# Output of a DFT surrogate for possibly hypothetical materials (not first-principles results)

Compound & Method & Remark & Formation energy [eV/atom] \\
\hline
amorphous germanium-silicon-tellurium-selenium (30 at.% Ge, 8 at.% Si, 24 at.% Te and 38 at.% Se) & ML-r²SCAN+rVV10 & a learned potential made the glass & -0.12 \\
amorphous Si$_{20.5}$Na$_{15.1}$In$_{4.2}$Al$_{2.1}$O$_{58.1}$ & ML-r²SCAN+rVV10 & a learned potential made the glass & -2.67 \\